These calculated values have been blurred a little, so none is exact.

The approximate r²SCAN data give the upper bound on the migration barrier in the (0 1 0) plane for Zr diffusing interstitially in monoclinic HfO2 (+2 charge state) as 2.55 eV.
The approximate r²SCAN value of the upper bound for the barrier height of long-range 3-D migration for Cu diffusing interstitially in corundum Al2O3 (+1 charge state) is about 2.38 eV.
The table lists the approximate r²SCAN upper bound for the barrier height of long-range 3-D migration for Ga diffusing interstitially in zircon-type ZrSiO4 (+1 charge state) as 1.9 eV.
We consider K migration by the interstitial mechanism in ZrO2 (P21/c, monoclinic, charge +1), for which the approximate r²SCAN upper bound for the barrier height of long-range 3-D migration is 2.8 eV.
With the approximate r²SCAN functional, the upper bound for the barrier height of long-range 3-D migration for B diffusing interstitially in monoclinic ZrO2 (+3 charge state) works out to 3.82 eV.
The predicted upper bound for the barrier height of long-range 3-D migration for Hf diffusing interstitially in θ-Al2O3 (+2 charge state) (remark: r2SCAN's barrier changed by +0.30 eV from the smaller supercell to the larger, so it may not be converged in the cell's size), using approximate r²SCAN, is 2.6 eV.
If approximate r²SCAN is used for W migration by the interstitial mechanism in ZrSiO4 (I41/amd, zircon-type, charge +6), the resulting upper bound for the barrier height of long-range 3-D migration is about 2.26 eV.
Turning to O-vacancy-assisted migration of O-site N in zircon-type ZrSiO4 (+1 charge state) (remark: In r2SCAN a form with the empty site further from the guest, or the host further rearranged, lies up to 0.5 eV below the lowest compact form; The r2SCAN search in 96 sites also met a path whose top is at only about 1.8 eV), the approximate r²SCAN upper bound for the barrier height of long-range 3-D migration amounts to about 2.35 eV.
In approximate r²SCAN, the upper bound for the barrier height of long-range 3-D migration associated with Zr diffusing interstitially in θ-Al2O3 (+2 charge state) is 3.05 eV.
This section concerns Ni diffusing interstitially in polar orthorhombic HfO2 (+2 charge state, unpaired electrons: 2), whose upper bound for the barrier height of long-range 3-D migration in approximate r²SCAN is 3.74 eV.
The approximate r²SCAN number for the upper bound for the barrier height of long-range 3-D migration of Mn diffusing interstitially in 4H-SiC (+2 charge state, unpaired electrons: 5) is about 2.60 eV.
The upper bound for the barrier height of long-range 3-D migration that approximate r²SCAN assigns to Pt diffusing interstitially in wurtzite ZnO (neutral) is 1.46 eV.
This section concerns Mn migration by the interstitial mechanism in TiO2 (P42/mnm, rutile, charge +3, unpaired electrons: 4), whose upper bound for the barrier height of long-range 3-D migration in approximate r²SCAN is about 1.08 eV.
